# Estimates from a network trained on simulations

[ML-r²SCAN+rVV10] SrLi₂Br₂Cl₂ [No. 34]: electron effective mass m* = 0.5 m₀
[ML-r²SCAN] Sc3CuY2 [Cmmm]: estimated bandgap = 0.0 eV